Surrogate-model predictions

## Na (100) [Im-3m] on a KZnF3 (100) [Pm-3m] substrate
ML-estimated r2SCAN+rVV10 results
remark: this method failed a lab check: work of separation
work of separation W_sep: 1.03 J m⁻²

## PtSi (100) [Pnma] on a Ti2GaN (0001) [P63/mmc] substrate
ML-estimated r2SCAN+rVV10 results
work of separation W_sep: 4.44 J m⁻²

## MgGeAs2 (100) [I-42d] on an AgLaOS (001) [P4/nmm] substrate
ML-estimated r2SCAN+rVV10 results
work of separation W_sep: 1.52 J m⁻²

## tetragonal zirconia-structured ZrO2 (101) with a Ti (0001) overlayer
ML-estimated r2SCAN+rVV10 results
remark: this method failed a lab check: a work of adhesion's change between two substrates
work of separation W_sep: 2.89 J m⁻²

## Ba3V2O8 (0001) [R-3m] on a K2SiF6 (111) [Fm-3m] substrate
ML-estimated r2SCAN+rVV10 results
work of separation W_sep: 0.7 J m⁻²

## Cmcm Zr3AlN(010) on Pm-3n Mo3Ge(100)
ML-estimated r2SCAN+rVV10 results
work of separation W_sep: 3.95 J m⁻²

## BaPd (111) [Cmcm] on a SiO2 (10-10) [P3221] substrate
ML-estimated r2SCAN+rVV10 results
remark: this method failed a lab check: work of separation
work of separation W_sep: 2.43 J m⁻²

## V3S (101) [I-42m] on a Mo5Si3 (101) [I4/mcm] substrate
ML-estimated r2SCAN+rVV10 results
work of separation W_sep: 4.56 J m⁻²

## Y2C3 (110) [I-43d] on an YN (100) [Fm-3m] substrate
ML-estimated r2SCAN+rVV10 results
remark: this method failed a lab check: work of separation
work of separation W_sep: 1.67 J m⁻²

## Im-3m Nb(110) on I4/mmm NbPd3(101)
ML-estimated r2SCAN+rVV10 results
work of separation W_sep: 4.17 J m⁻²

## MgB2 (10-10) [P6/mmm] on a BaZnO2 (10-10) [P3121] substrate
ML-estimated r2SCAN+rVV10 results
remark: this method failed a lab check: work of separation
work of separation W_sep: 3.22 J m⁻²

## ScPt3 (100) [Pm-3m] on a FeS2 (100) [Pa-3] substrate
ML-estimated r2SCAN+rVV10 results
remark: this method failed a lab check: work of separation
work of separation W_sep: 2.37 J m⁻²